Surrogate-model predictions

HfO2 in Pca21, Fe on Hf's site next to Mg on Hf's site
functional: surrogate HSE06
remark: shallow levels aren't counted
transition level ε(2+/1+) measured from the VBM: 0.49 eV

sapphire (aluminum(III) oxide), pair made of Li at the Al position and Ca at the Al position (Li_Al–Ca_Al)
functional: ML-estimated HSE06
remark: shallow levels aren't counted
transition level ε(2+/1+) measured from the VBM: 0.4 eV

ordered Hf0.5Zr0.5O2 in Pc, pair made of an O self-interstitial and Si at the Hf position (O_i–Si_Hf), ordered alloy structure
functional: ML-estimated HSE06
remark: shallow levels aren't counted
transition level ε(0/2-) measured from the VBM: 2.32 eV

β-Ga2O3 in C2/m, Hf on Ga's site next to interstitial N
functional: estimated HSE06
remark: shallow levels aren't counted
transition level ε(1+/0) measured from the VBM: 2.05 eV

4H-carborundum, pair made of K at the C position and Cl at the C position (K_C–Cl_C)
functional: estimated HSE06
remark: shallow levels aren't counted
transition level ε(1+/0) measured from the VBM: 1.55 eV

tetragonal strontium titanium trioxide, pair made of Mg at the Ti position and Cu at the Ti position (Mg_Ti–Cu_Ti)
functional: surrogate HSE06
remark: shallow levels aren't counted
transition level ε(0/1-) measured from the VBM: 0.59 eV

anatase titanium(IV) oxide in I41/amd, pair made of Ni at an interstitial site and La at the Ti position (Ni_i–La_Ti)
functional: ML-HSE06
remark: shallow levels aren't counted
transition level ε(2+/1+) measured from the VBM: 0.88 eV

wurtzite aluminium nitride in P63mc, pair made of Na at an interstitial site and Li at the Al position (Na_i–Li_Al)
functional: surrogate HSE06
remark: shallow levels aren't counted
transition level ε(1+/0) measured from the VBM: 0.56 eV

wurtzite gallium mononitride in P63mc, pair made of Sc at the Ga position and Ca at the Ga position (Sc_Ga–Ca_Ga)
functional: ML-HSE06
remark: shallow levels aren't counted
transition level ε(0/1-) measured from the VBM: 0.52 eV